Estimated by a model fitted to DFT

When an extra, interstitial Be atom beside Al at a Hf site in ferroelectric orthorhombic HfO2 is calculated with surrogate HSE06 (remark: shallow levels aren't counted), the ε(+1/-1) above the valence band maximum is 4.72 eV.